Machine-learning estimates, not calculations

Compound, Functional, Remark, Interfacial work of separation [J/m²]
Im-3m K(111) on Pmn21 TaIrTe4(001), surrogate r2SCAN+rVV10, -, 0.8
tetragonal W₂B(101)/cubic K₂Pt(110), surrogate r2SCAN+rVV10, this method failed a lab check: work of separation, 1.9